Estimates, from a fitted model

ML-estimated band gap [electron-volts]:
Ce0.15La1.85S3 2.1
Cs0.1Rb1.9SiSe3 2.7
MnBiTe2I 0.8
Ga1.65Cu0.2Se2.8 1.9
ZnSb2Se2.8Te1.2 0.9
Cs9Eu3Ge12O32F2 3.4
SmCa2MoO6 1.3
Si3H10PbI3NO3 (C2, no. 5) 2.8
Au2Se3 0.9
Si0.25Sn0.75Se2 1.6
Y0.23Eu0.77VO4 3.2
Y2TiO5 4.0
CsCd4In5S12 2.4
Pb0.9Sn0.1S (Pnma, no. 62) 0.8
Gd1.2In0.8O3 4.0
Al0.8In0.2O4Sb 4.3
RbScAs2S7 2.2
TeClO 3.1
Al2CuAsSe2 2.2
SrAgP0.2As0.8 (P63/mmc) 0.73
Bi3IO8Si2 3.3
Sr0.35Ca0.65O 6.3
K2Co3CuGe0.05Se5.95 0.60
KRbBi8S13 1.1
Eu0.99Ca0.01Mg2Bi2 0.29
Cu3NbS3.94Se0.06 2.6
AlHgLa3Se7 (P63, no. 173) 2.1
PrON2Br 4.0
NiB0.02Bi0.98O3 1.2
P8Cl2O11 5.2
Ga0.3Si0.7 0.9